Surrogate-model predictions

silicon, Cu at an interstitial site next to a single Na interstitial by ML-HSE06 -> complex binding energy, Cu_i(0) + Na_i(+1) → Cu_i–Na_i(+1) 0.18 eV
4H-SiC, N on the Si sublattice and Be occupying one Si site side by side by estimated HSE06 -> energy lowering upon pairing, Be_Si(0) + N_Si(+1) → Be_Si–N_Si(+1) 0.65 eV
monoclinic HfO2 in P21/c, extra Ni atom between lattice sites as a nearest neighbour of Ta occupying one Hf site by ML-estimated HSE06 -> binding energy associated with Ta_Hf(+1) + Ni_i(+2) → Ta_Hf–Ni_i(+3) -0.38 eV
h-BN in P63/mmc, Cu_i-Ni_i pair by ML-estimated HSE06 -> binding energy (positive if they attract) (Cu_i(+2) + Ni_i(+1) → Cu_i–Ni_i(+3)) -1.38 eV